Predictions of a model fitted to DFT for real and hypothetical materials (not simulated directly).

We ran ML-r²SCAN+rVV10 with HSE06 band edges on a Tl(0001) coating on HfO<sub>2</sub>(001) (tetragonal zirconia type) and found that its φ<sub>Bn</sub> is 1.3 eV.
We ran ML-r²SCAN+rVV10 with HSE06 band edges on a RuAl(110) coating on orthorhombic perovskite-type LaInO<sub>3</sub>(010) and found that its φ<sub>Bn</sub> is 1.6 eV.
We ran ML-r²SCAN+rVV10 with HSE06 band edges on a Pb(111) coating on lithium niobate-type LiTaO<sub>3</sub>(10−10) and found that its φ<sub>Bn</sub> is 1.1 eV.
When a Pd(111) coating on thortveitite-type Y<sub>2</sub>Si<sub>2</sub>O<sub>7</sub>(110) is calculated with ML-r²SCAN+rVV10 with HSE06 band edges, the φ<sub>Bn</sub> is 3.1 eV.